Machine-learning estimates for real and hypothetical materials:

Calculations on vacancy-mediated oxygen self-diffusion in MgP₂O₆ in C2/m (ion charge: -2, path: the easiest) with ML-r2SCAN on a learned potential's paths yield a migration barrier of 0.82 eV.
Calculations on vacancy-mediated hafnium self-diffusion in HfAlP₃ in P2₁/c (ion charge: 3, path: the easiest) with ML-HSE06 on a learned potential's paths yield a migration barrier of 2.08 eV.
Calculations on Zn migration by the vacancy mechanism in Ti2Zn5Ge in Pbam (path: the easiest) with ML-r2SCAN on a learned potential's paths yield a migration barrier of 0.51 eV.
With ML-r2SCAN on a learned potential's paths, we obtain for vacancy-mediated barium self-diffusion in Ba₅OS₄ in I4 (ion charge: 1, path: the easiest) a migration barrier of 1.15 eV.
With ML-r2SCAN on a learned potential's paths, we obtain for vacancy-mediated oxygen self-diffusion in BaBiO(AsO₄) in C2/m (ion charge: -2, path: the easiest) a migration barrier of 0.54 eV.
With ML-HSE06 on a learned potential's paths, we obtain for Agᵢ migration in MgCr₂SiAg₄Se₂S₆ in P-1 (ion charge: 1, path: the easiest) a migration barrier of 0.15 eV.
With ML-r2SCAN on a learned potential's paths, we obtain for vacancy-mediated zirconium self-diffusion in Zr₅Ge₃ in P6₃/mcm (path: the easiest) a migration barrier of 1.72 eV.
With ML-HSE06 on a learned potential's paths, we obtain for Ruᵢ migration in RuOsSi₃ in Pbcn (path: the easiest) a migration barrier of 1.29 eV.
With ML-r2SCAN on a learned potential's paths, we obtain for Nᵢ migration in B₅CN₄ in Immm (path: the easiest) a migration barrier of 1.38 eV.
With ML-r2SCAN on a learned potential's paths, we obtain for Caᵢ migration in Ca₄IrO₆ in R-3c (path: the easiest) a migration barrier of 0.60 eV.
With ML-r2SCAN+U on a learned potential's paths, we obtain for vacancy-mediated oxygen self-diffusion in Ca₂NiMoO₆ in Fm-3m (ion charge: -2, path: the easiest) a migration barrier of 0.86 eV.
With ML-r2SCAN on a learned potential's paths, we obtain for Se migration by the interstitial mechanism in YSe in Fm-3m (path: the easiest) a migration barrier of 0.28 eV.
Calculations on Caᵢ migration in CaB₂O₄ in Pnma (ion charge: 2, path: the easiest) with ML-HSE06 on a learned potential's paths yield a migration barrier of 1.60 eV.
With ML-r2SCAN on a learned potential's paths, we obtain for vacancy-mediated barium self-diffusion in Ba₆W₂ON₆ in R-3 (ion charge: 2, path: the easiest) a migration barrier of 1.00 eV.
With ML-HSE06 on a learned potential's paths, we obtain for vacancy-mediated magnesium self-diffusion in ordered Mg₀.₂₅Zn₀.₇₅S in C2 (ion charge: 2, path: the easiest) a migration barrier of 1.09 eV.
With ML-HSE06 on a learned potential's paths, we obtain for F migration by the vacancy mechanism in MgGeF6 in R-3 (charge: -1, path: the easiest) a migration barrier of 0.59 eV.